Machine-learning estimates for materials that may not exist:

Formula; Space group; Theory; Resistivity times mean free path along best axis [×10⁻¹⁶ Ω m²]
Ca3IrSi3; Cmcm; ML-r2SCAN; 12.7
ordered AgMg0.5Zn3.5; Cm; ML-r2SCAN; 10.3
Au5Sn6In4Al5La5; I4mm; ML-r2SCAN; 20.1
Al2Sn5Zr4; P2/m; ML-r2SCAN; 23.4
Pt2CoTi; P4/mmm; ML-r2SCAN; 24.2
Sn3Y7C2; Cmmm; ML-r2SCAN; 28.9
AuNi2Ga2Mg7Y2; Fdd2; ML-r2SCAN; 16.1
Pt2IrCoLa8; P2/m; ML-r2SCAN; 23.7